Neural-network predictions for known or invented materials (not simulated directly)

We ran ML-DFT (r2SCAN) on C12H8CuN5S2 (P-1) (T = 300 K) and found that its isotopically pure lattice thermal conductivity is 1.30 W m⁻¹ K⁻¹. We ran ML-DFT (r2SCAN) on Ga2 O8 Pt1 Sc6 (Fm-3m) (T = 300 K) and found that its isotopically pure lattice thermal conductivity is 9.7 W m⁻¹ K⁻¹.